# Output of a DFT surrogate

When an AgPO₄(111̄) slab (C2/c) is calculated with ML-DFT (r2SCAN), the surface energy is 0.6 J/m2. We ran ML-DFT (r2SCAN) on amorphous P80B20 (remark: a learned potential made the glass) and found that its density is 3.3 g/cm³. We ran ML-DFT (r2SCAN) on the (211) surface of Sc4Ag7Ge6 (Im-3m) and found that its work function is 4.2 eV. When the orthorhombic CaB₂O₄(001)/cubic BaO(100) heterointerface is calculated with ML-r2SCAN+rVV10 with HSE06 band edges, the valence offset (film less substrate) is -2.4 eV. When a cubic GeTe(100)/chalcopyrite AgInTe₂(110) junction is calculated with ML-r2SCAN+rVV10 (remark: this method failed a lab check), the work of separation is 0.4 J/m². When Ca migration by the interstitial mechanism in EuCa3 (Pm-3m) (path: the easiest) is calculated with ML-r2SCAN on a learned potential's paths, the migration barrier is 0.2 eV. When substitutional gadolinium on the selenium site in Nb₂Se₉ (P1̄) is calculated with ML-DD-RSH-CAM (remark: further charges may be stable; 4f levels left out), the transition level above valence band (+1/0) is 0.6 eV. We ran ML-DFT (r2SCAN) on a TiGe₃(010) slab (Immm) and found that its work function is 4.6 eV. When the W_Si–Si_W double antisite in NiWSiO₆ (P1̄) (charge: 0) is calculated with ML-r2SCAN+U, the energy to exchange two nearby atoms is 2.1 eV. When the orthorhombic P(010)/orthorhombic ScAlN₂(010) [wurtzite (10-10)] heterointerface is calculated with ML-r2SCAN+rVV10 with HSE06 band edges, the valence offset (film less substrate) is 1.5 eV. When MgSb₄Te₇ (P3̄m1) is calculated with ML-hybrid DFT (HSE06), the predicted band gap is 0.5 eV. We ran ML-r2SCAN+rVV10 on a HgZnSiSe₄(120) slab (I4̄) and found that its surface energy is 0.5 J/m2. When Mg4ZnGa3 (Pmm2) is calculated with ML-DFT (r2SCAN), the shear modulus is 25 GPa. We ran ML-DFT (r2SCAN) on TiCu₄Po₄ (P4̄3m) (temperature: 300) and found that its mean lattice thermal conductivity with one isotope of each element at 300 K by the Boltzmann equation in r2SCAN is 3.0 W/(m K). We ran ML-r2SCAN+rVV10 on Be4Zn9Ga3 (Pm) and found that its shear modulus is 40 GPa. We ran ML-r2SCAN with HSE06 band edges on substitutional iron on the niobium site in Ag₃NbS₄ (P4̄3m) (remark: further charges may be stable) and found that its transition level above valence band (0/-1) is 1.0 eV. We ran ML-DFT (r2SCAN) on HoSc6Zn4Sn6 (Cmcm) and found that its bulk modulus is 78 GPa. We ran ML-DFT (r2SCAN) on Al₂O₃-TeO₂-P₂O₅ glass (molar ratio 37.5:43.8:18.8) (remark: a learned potential made the glass) and found that its static dielectric constant is 9. We ran ML-r2SCAN+D3 on S₄₇Sb₃₄As₁₁Ga₈ glass (remark: a learned potential made the glass) and found that its predicted gap without tail states is 1.4 eV. We ran ML-r2SCAN+rVV10 on Si₀.₆₁Ca₀.₃₉O₁.₂₁N₀.₂₇ glass (remark: a learned potential made the glass) and found that its formation energy is -2.8 eV/atom. When a TiGe₂ contact to AlGaN₂(0001̄) is calculated with ML-r2SCAN with HSE06 band edges (remark: this method failed a lab check), the electron barrier is 1.7 eV. We ran ML-r2SCAN+rVV10 on HfSe₂ monolayer in contact with Pd(100) and found that its unrelaxed work of separation is 1.4 J/m². We ran ML-r2SCAN+rVV10 on CeAg3Te3 (R-3) and found that its formation energy is -0.7 eV/atom. We ran ML-r2SCAN+rVV10 with HSE06 band edges on a rutile-type RuO₂(110)/rhombohedral InSe(0001) stack, lattice match 2 (remark: this method failed a lab check) and found that its electron barrier is 0.7 eV.